# A fitted model's guesses (not calculations)

Ag1 Al1 Mg1 Te3 (100) [C2221] by ML-RPBE => energy of hydrogen adsorption with the revised Perdew–Burke–Ernzerhof (RPBE) functional 1.11 eV
C5 N5 Ta12 (20-1) [C2/m] by an ML model of the study of adsorption in HSE06+D4 (starting from r2SCAN's structures) => ΔE_ads of O (HSE06-D4) -1.41 eV
O1 Si1 Ti1 (001) [P4/nmm] by ML-RPBE => energy of nitrogen adsorption with the revised Perdew–Burke–Ernzerhof (RPBE) functional 0.67 eV
Ba1 C1 N3 Th3 (01-18) [R3m] by ML-RPBE => energy of hydrogen adsorption with the revised Perdew–Burke–Ernzerhof (RPBE) functional -0.54 eV
Al1 Ga1 O3 (1-10) [P-1] by ML-RPBE => energy of hydrogen adsorption with the revised Perdew–Burke–Ernzerhof (RPBE) functional 0.87 eV
Hf4 S8 Ti1 (10-10) [P63/mmc] by ML-r2SCAN meta-GGA => r2SCAN-calculated carbon adsorption energy ΔE_C 2.81 eV
Ag1 Cu1 Pd2 (10-11) [R-3m] by ML-RPBE => RPBE E_ad(OH) 0.61 eV
Hf1 La2 N3 (10-1) [C2/m] by ML-r2SCAN meta-GGA => r2SCAN-calculated hydrogen adsorption energy ΔE_H -0.43 eV
SrFe2AsO3 [P3], (11-20) surface by ML-RPBE => energy of hydrogen adsorption with the revised Perdew–Burke–Ernzerhof (RPBE) functional -0.40 eV
BaSr2Ga [Cmcm], (100) surface by ML-r2SCAN meta-GGA => energy of adsorption of H2O (r²SCAN meta-GGA) -0.87 eV
Sc3RuRh2 [P4/mmm], (210) surface by an ML model of the study of adsorption in HSE06 (starting from r2SCAN's structures) => hybrid-DFT (HSE06) adsorption energy for *S -3.07 eV
C1 Cu3 (110) [Pm-3m] by ML-RPBE => energy of oxygen adsorption with the revised Perdew–Burke–Ernzerhof (RPBE) functional 0.58 eV
C2 P1 W2 Zr1 (10-10) [P63/mmc] by an ML model of the study of adsorption in HSE06+D4 (starting from r2SCAN's structures) => ΔE_ads of O (HSE06-D4) -1.07 eV
La2Ag4Al3Sn [P-4m2], (112) surface by ML-RPBE => RPBE E_ad(CH3) 0.54 eV
TaNi4Sn [P4/nmm], (001) surface by ML-r2SCAN meta-GGA => r2SCAN-calculated sulfur adsorption energy ΔE_S -0.40 eV
Ge3 Sr1 Te4 (11-20) [R3m] by an ML model of the study of adsorption in HSE06+D4 (starting from r2SCAN's structures) => CO adsorption energy (HSE06+D4) -0.41 eV
B8 Fe8 Mg1 Ni3 (10-10) [P-62m] by an ML model of the study of adsorption in HSE06 (starting from r2SCAN's structures) => hybrid-DFT (HSE06) adsorption energy for *H -0.81 eV
Mg7InSn2 [I4/mmm], (101) surface by ML-RPBE => RPBE E_ad(CO) -0.42 eV
Al1 C5 Fe2 Ti5 (001) [P4/mmm] by an ML model of the study of adsorption in HSE06+D4 (starting from r2SCAN's structures) => CO adsorption energy (HSE06+D4) -1.80 eV
Ga2 Ni13 (011) [P-1] by ML-RPBE => energy of nitrogen adsorption with the revised Perdew–Burke–Ernzerhof (RPBE) functional -0.13 eV
Bi2Mn10AgAu11 [P4/mmm], (201) surface by ML-RPBE => energy of hydrogen adsorption with the revised Perdew–Burke–Ernzerhof (RPBE) functional 0.01 eV
Cu2PtGe3 [Pnma], (011) surface by ML-r2SCAN meta-GGA => r2SCAN-calculated hydrogen adsorption energy ΔE_H -0.18 eV
Ir2 Na1 Si2 (301) [I4/mmm] by ML-r2SCAN meta-GGA => energy of adsorption of OH (r²SCAN meta-GGA) -1.24 eV
Bi1 Ir2 Te3 (01-13) [P-3m1] by an ML model of the study of adsorption in HSE06 (starting from r2SCAN+rVV10's structures) => CO adsorption energy (HSE06) -1.64 eV
As4 Cd1 Ge2 Mg1 (100) [I-4] by ML-BEEF-vdW, on RPBE's structures => E_ads of OOH (BEEF-vdW) 2.73 eV
Bi1 C1 Ge1 Sc4 (100) [Cmcm] by ML-r2SCAN meta-GGA => r2SCAN-calculated hydrogen adsorption energy ΔE_H -0.91 eV
Ga1 Pd3 Sb1 (0001) [P-6m2] by ML-RPBE => RPBE E_ad(COOH) -0.17 eV
Rh4 Sn15 V12 (11-21) [P321] by ML-RPBE => RPBE E_ad(CO) -1.69 eV
Cu2 Mg1 Mn1 S2 Se2 (30-1) [C2] by ML-RPBE => energy of hydrogen adsorption with the revised Perdew–Burke–Ernzerhof (RPBE) functional -0.07 eV
C1 F1 N1 S1 Sn1 (011) [Pnma] by an ML model of the study of adsorption in HSE06+D4 (starting from r2SCAN+rVV10's structures) => CO adsorption energy (HSE06+D4) -0.18 eV
Nb4W3Cr [P4/mmm], (105) surface by ML-BEEF-vdW, on RPBE's structures => energy of adsorption E_ad of hydrogen at the BEEF-vdW level -0.86 eV
Ag2 Au7 Co2 (11-1) [C2/m] by ML-RPBE => energy of hydrogen adsorption with the revised Perdew–Burke–Ernzerhof (RPBE) functional 0.11 eV